Machine-learning estimates, not calculations

hexagonal CuS (0001) on a monoclinic TaAs2 (20-1) substrate was studied in ML-r2SCAN+rVV10, where its work of separation equals 1.13 J/m².
Within ML-r2SCAN+rVV10, Al (001)/ZrSiO4 (101) (zircon type) (remark: this method failed a lab check: a work of adhesion's change between two substrates) is found to have a work of separation of 1.39 J/m².